Estimates, from a fitted model

# ML-estimated work function [electron volts]; ML-estimated bulk modulus B [GPa]; ML-estimated ΔH_f [eV/at.]; ML-estimated volume per atom [Å³ per atom]; ML-estimated shear modulus [GPa]
TlV$_{2}$As$_{2}$: 3.98, 74, -0.34, 18.69, 36.9
Li$_{6}$CuCl$_{8}$: 5.24, 30, -1.82, 17.81, 14.5
InSb$_{4}$Se$_{8}$: 5.27, 35, -0.31, 27.0, 15.0
Hf3Ba3KF20: 4.80, 43, -4.05, 14.80, 21.0
SbTeBr: 5.12, 23, -0.33, 31.8, 11.4
HoO$_{2}$PS: 4.77, 76, -2.57, 16.63, 35.6
P$_{0.9958}$S$_{0.0042}$: 4.25, 25, -0.03, 20.0, 20.2
LaSBr: 4.25, 48, -2.46, 28.2, 22.1
Nd$_{3}$Mg$_{0.49}$Zn$_{0.01}$SiS$_{7}$: 4.83, 68, -1.93, 22.1, 32.1
LiBi$_{0.4}$Sb$_{0.6}$Te$_{2}$: 4.81, 30, -0.52, 28.5, 16.0
Gd2H2C: 2.96, 75, -0.64, 14.79, 48.3
Na$_{0.4}$Li$_{0.6}$: 2.71, 9, -0.02, 27.8, 3.02
Ta$_{0.24}$V$_{2.76}$Si: 4.33, 180, -0.44, 13.46, 79
SeSBr: 5.02, 12, -0.12, 29.0, 6.9
NdAgS$_{2}$: 4.99, 66, -1.54, 22.3, 27.4
Nb$_{3}$Si$_{6}$C$_{2}$: 4.46, 180, -0.44, 13.50, 129
BaMo$_{2}$O$_{4}$: 3.31, 120, -2.35, 13.86, 43.3
Ta$_{0.99}$P$_{0.01}$: 4.31, 200, -0.05, 18.04, 70
SrAl1.9646Ga0.0354: 2.68, 51, -0.29, 24.6, 33.5
MgHg$_{4}$Te$_{5}$: 4.92, 40, -0.32, 33.3, 13.9
Rb$_{9}$B$_{2}$Sb$_{3}$AsP: 2.70, 15, -0.44, 38.4, 6.9
BaFe$_{1.8}$Co$_{0.2}$As$_{2}$: 3.18, 69, -0.63, 20.5, 40.2
Sr$_{0.4}$Ca$_{0.6}$ (Im$\bar{3}$m): 2.61, 16, -0.04, 48.1, 7.1
Zr$_{3}$GeSi$_{2}$ (P6$_{3}$/mmc): 3.92, 140, -0.98, 17.85, 91